Estimated by a model fitted to DFT

Calculations on the TiB (101)/K (110) interface with ML-estimated r²SCAN+rVV10 (remark: this method has passed no lab check, and failed one on pairs that react) yield a work of interfacial separation per unit area of 1.15 J/m2.
With ML-estimated r²SCAN+rVV10, we obtain for hexagonal Nb5N6 (10-10) on top of tetragonal ZrS (001) an interface separation energy of 2.01 J/m2.
Calculations on hexagonal Zn (0001) on top of orthorhombic PbCl2 (001) with ML-estimated r²SCAN+rVV10 (remark: this method failed a lab check: work of separation) yield an interface separation energy of 0.42 J/m2.
Calculations on cubic LuMg (110) on top of rhombohedral RbNdO2 (0001) with ML-estimated r²SCAN+rVV10 (remark: this method failed a lab check: work of separation) yield an interface separation energy of 0.26 J/m2.
With ML-estimated r²SCAN+rVV10, we obtain for I-43d Cu15Si4(110) on Pm-3m FeCo(110) an interface separation energy of 3.55 J/m2.
Calculations on Pnma FeB(210) on Pm-3m CsPbBr3(110) with ML-estimated r²SCAN+rVV10 (remark: this method failed a lab check: work of separation) yield an interface separation energy of 0.52 J/m2.
With ML-estimated r²SCAN+rVV10, we obtain for cubic HfRu (100) on top of tetragonal Zr5Te4 (100) an interface separation energy of 2.73 J/m2.
Calculations on Im-3m Cr(100) on I4/mmm TiGa3(101) with ML-estimated r²SCAN+rVV10 yield an interface separation energy of 2.95 J/m2.